Predictions of a model fitted to DFT for known or invented materials (not first-principles results).

a-As₅₃Sb₄₃Si₄; ML-r²SCAN+rVV10 (remark: a learned potential made the glass); formation energy E_f: 0.10 eV per atom
CdBrCl [R3m, #160]; ML-HSE06 hybrid DFT; estimated bandgap: 4.17 eV
Ba₂PdUO₆ [C2/m, #12]; ML-r2SCAN meta-GGA; estimated bandgap: 1.36 eV
NbO₂Cl [Cc, #9]; ML-HSE06 hybrid DFT; ε_inf: 4.34
amorphous Te36Pb35Sr29 oxide; ML-r²SCAN+rVV10 (remark: a learned potential made the glass); E-modulus: 33.2 GPa
Ti3Sn3O [Fd-3m]; ML-r2SCAN meta-GGA; electron-phonon resistivity at 300 K: 151 μΩ·cm
GaAs/Ga₀.₁₂₅In₀.₈₇₅As heterostructure, pseudomorphic on GaAs(001); ML-HSE06 + spin-orbit coupling (remark: this method failed a lab check); conduction-band offset (In₀.₈₇₅Ga₀.₁₂₅As minus GaAs): -0.58 eV
Hg₃Te₉P₂Se₃ [R3̄m, #166]; ML-r²SCAN and r²SCAN+rVV10; ε_inf: 17.7
Al(110) contact to ML HfS₂; ML-r²SCAN+rVV10; unrelaxed work of separation W_sep: 0.73 J/m2
Tm₄Zr₃O₁₂ [P1̄, #2]; ML-r²SCAN+rVV10; shear modulus: 86 GPa
Sr₂SbAsBr₂O₄ [P2₁/c, #14], N atom occupying a Sb lattice site (NSb); ML-r²SCAN with HSE06 band edges (remark: further charges may be stable); (0/1-) level relative to the valence band maximum: 2.21 eV
Y8VNi7Bi8 [F-43m], (110) surface; ML-r²SCAN+rVV10; IP: 3.81 eV